Cd (0001)/scheelite-structured CaMoO$_4$ (112) interface | ML-r2SCAN+rVV10 with HSE06 band edges | Schottky barrier to the conduction band 0.54 eV
crystalline WN/a-SiO$_2$ interface | ML-DFT (r2SCAN) (remark: a learned potential made the glass; this method failed a lab check) | effective workfunction Φ$_{eff}$ 4.36 eV
Cr9Cd10Ir3Se27S in P-1 | ML-r2SCAN+rVV10, without spin-orbit coupling, over all directions | electron effective mass m* 2.24 m_e
melt-quenched amorphous Al$_{0.55}$Si$_{0.35}$Ti$_{0.1}$O$_{1.011}$N$_{0.476}$ | an ML model of a learned potential | mass density 2.92 g/cc
SrLa$_4$Al$_4$TiO$_{15}$ in Cmmm | ML-DFT (r2SCAN) | ε$_s$ 37.6
Cu$_6$Ni$_4$PtAu in I4mm | ML-DFT (r2SCAN) | room-temperature resistivity 5.4 μΩ·cm
Na$_3$BiSe$_3$ in Pnma | ML-r2SCAN+rVV10 | bulk modulus K 23.3 GPa
C$_{34}$H$_{28}$Se$_2$ in P$\bar{1}$ | ML-r2SCAN+rVV10 | electron effective mass m* 4.1 m_e
Cd$_3$Ti/a-HfO$_2$ interface | ML-DFT (r2SCAN) (remark: a learned potential made the glass; this method failed a lab check) | effective workfunction Φ$_{eff}$ 3.60 eV
melt-quenched amorphous Sb$_{53}$Te$_{27}$Se$_{20}$ | ML-r2SCAN+rVV10 (remark: a learned potential made the glass) | formation energy E$_f$ -0.01 eV per atom
Hg$_{0.25}$Cd$_{0.5625}$Mg$_{0.1875}$Te/Hg$_x$Cd$_{1-x}$Te (x = 0.5), strained to CdTe (001) | ML-HSE06 + spin-orbit coupling (remark: this method failed a lab check) | barrier height for electrons going from the first layer to the second layer -0.43 eV
Fm-3m Ca(111) on R-3m KYS2(10-14) | ML-r2SCAN+rVV10 with HSE06 band edges (remark: this method failed a lab check) | Schottky barrier to the conduction band 0.23 eV
Ca4V3O7 in Immm | ML-hybrid DFT (HSE06) | high-frequency relative permittivity 4.27
amorphous Si0.8Al0.2N1.27 on GaN | ML-r2SCAN with hybrid band edges (remark: a learned potential made the glass; this method failed a lab check) | conduction band offset (insulator minus the semiconductor) 1.87 eV
crystalline Zn$_3$Tl/a-Al$_2$O$_3$ interface | ML-DFT (r2SCAN) (remark: a learned potential made the glass; this method failed a lab check) | effective workfunction Φ$_{eff}$ 3.92 eV
YSc2Ga3S6 in C2/m | ML-r2SCAN+rVV10 | m$_h$* 0.292 m_e